I41/amd TiO2(112) on Fm-3m SrS(100) by ML-r2SCAN+rVV10 with HSE06 band edges -> barrier height for holes going from TiO$_{2}$ to SrS -2.61 eV
SrS(100)/SrZrN$_{2}$(10$\bar{1}$4) interface by ML-r2SCAN+rVV10 with HSE06 band edges -> barrier height for holes going from SrS to SrZrN$_{2}$ -1.47 eV
AlN(10$\bar{1}$0)/Ag$_{2}$ZnSiO$_{4}$(010) interface by ML-r2SCAN+rVV10 with HSE06 band edges -> barrier height for holes going from AlN to Ag$_{2}$ZnSiO$_{4}$ 0.09 eV
NiF$_{2}$(101)/In$_{2}$Si$_{2}$O$_{7}$(110) interface by ML-r2SCAN+rVV10 with HSE06 band edges -> barrier height for holes going from NiF$_{2}$ to In$_{2}$Si$_{2}$O$_{7}$ 0.22 eV
R-3m TlBiS2(0001) on P-3m1 CaMg2As2(0001) by ML-r2SCAN+rVV10 with HSE06 band edges -> barrier height for holes going from TlBiS$_{2}$ to CaMg$_{2}$As$_{2}$ -0.48 eV
Ba$_{2}$ZnN$_{2}$(001)/Ba$_{2}$NF(10$\bar{1}$4) interface by ML-r2SCAN+rVV10 with HSE06 band edges -> barrier height for holes going from Ba$_{2}$ZnN$_{2}$ to Ba$_{2}$NF 0.22 eV
Li$_{2}$O(111)/PtS(101) interface by ML-r2SCAN+rVV10 with HSE06 band edges -> barrier height for holes going from Li$_{2}$O to PtS -1.21 eV
Fm-3m SrO(100) on Pbam Pb3O4(110) by ML-r2SCAN+rVV10 with HSE06 band edges -> barrier height for holes going from SrO to Pb$_{3}$O$_{4}$ -0.05 eV
GeSe(001)/Ca$_{2}$Si(001) interface by ML-r2SCAN+rVV10 with HSE06 band edges -> barrier height for holes going from GeSe to Ca$_{2}$Si -0.56 eV
Ta$_{3}$N$_{5}$(001)/SrSi$_{6}$N$_{8}$(100) interface, fit 2 by ML-r2SCAN+rVV10 with HSE06 band edges -> barrier height for holes going from Ta$_{3}$N$_{5}$ to SrSi$_{6}$N$_{8}$ 0.23 eV
ZnAl$_{2}$S$_{4}$(110)/BP(111)B interface by ML-r2SCAN+rVV10 with HSE06 band edges -> barrier height for holes going from ZnAl$_{2}$S$_{4}$ to BP -1.66 eV
ScVO$_{4}$(101)/SnF$_{3}$(100) interface by ML-r2SCAN+rVV10 with HSE06 band edges -> barrier height for holes going from ScVO$_{4}$ to SnF$_{3}$ -0.58 eV
PtGeSe(010)/InP(100) interface by ML-r2SCAN+rVV10 with HSE06 band edges -> barrier height for holes going from PtGeSe to InP 0.11 eV
Bi$_{2}$Te$_{3}$(0001)/cubic ZrO$_{2}$(111) interface by ML-r2SCAN+rVV10 with HSE06 band edges -> barrier height for holes going from Bi$_{2}$Te$_{3}$ to ZrO$_{2}$ 2.42 eV
GaS(0001)/AlN(10$\bar{1}$0) interface by ML-r2SCAN+rVV10 with HSE06 band edges -> barrier height for holes going from GaS to AlN 0.46 eV
PbClF(001)/Bi$_{2}$In$_{4}$S$_{9}$(001) interface, fit 2 by ML-r2SCAN+rVV10 with HSE06 band edges -> barrier height for holes going from PbClF to Bi$_{2}$In$_{4}$S$_{9}$ -1.51 eV
NaMgF$_{3}$(001)/AlAs(100) interface, fit 2 by ML-r2SCAN+rVV10 with HSE06 band edges -> barrier height for holes going from NaMgF$_{3}$ to AlAs -6.24 eV
Fm-3m PbTe(100) on P3221 SiO2(10-10) by ML-r2SCAN+rVV10 with HSE06 band edges -> barrier height for holes going from PbTe to SiO$_{2}$ 3.68 eV
P4/nmm PrOI(001) on I-42d AgInSe2(110) by ML-r2SCAN+rVV10 with HSE06 band edges (remark: 4f levels left out) -> barrier height for holes going from PrOI to AgInSe$_{2}$ -1.03 eV
PbI$_{2}$(0001) [4H polytype]/GdAlO$_{3}$(001) interface by ML-r2SCAN+rVV10 with HSE06 band edges (remark: 4f levels left out) -> barrier height for holes going from PbI$_{2}$ to GdAlO$_{3}$ 0.72 eV
Pnma Bi2S3(100) on P63/mmc WSe2(0001), fit 2 by ML-r2SCAN+rVV10 with HSE06 band edges -> barrier height for holes going from Bi$_{2}$S$_{3}$ to WSe$_{2}$ -0.95 eV
P42/mnm MgF2(100) on Cmcm La3TaO7(100) by ML-r2SCAN+rVV10 with HSE06 band edges -> barrier height for holes going from MgF$_{2}$ to La$_{3}$TaO$_{7}$ -5.84 eV
MoO$_{3}$(100)/Ca$_{4}$Bi$_{2}$O(001) interface by ML-r2SCAN+rVV10 with HSE06 band edges -> barrier height for holes going from MoO$_{3}$ to Ca$_{4}$Bi$_{2}$O -3.36 eV
Ag$_{2}$BaS$_{2}$(10$\bar{1}$1)/ZnGa$_{2}$Te$_{4}$(100) interface by ML-r2SCAN+rVV10 with HSE06 band edges -> barrier height for holes going from Ag$_{2}$BaS$_{2}$ to ZnGa$_{2}$Te$_{4}$ 0.48 eV